According to ML-r2SCAN with HSE06's shift, amorphous Nb oxynitride with 55% N (remark: a learned potential made the glass; this method failed a lab check) has a predicted Tauc gap of 2.8 eV.
According to ML-r2SCAN with HSE06's shift, amorphous Ge35Sb21Se28Te16 (remark: a learned potential made the glass; this method failed a lab check) has a predicted Tauc gap of 0.5 eV.
At the ML-r2SCAN with HSE06's shift level, glassy Si0.74Sb0.17Te0.09 (remark: a learned potential made the glass; this method failed a lab check) shows a predicted Tauc gap of 0.8 eV.
At the ML-r2SCAN with HSE06's shift level, glassy W0.3Te0.15Se0.24S0.31 (remark: a learned potential made the glass; this method failed a lab check) shows a predicted Tauc gap of 1.7 eV.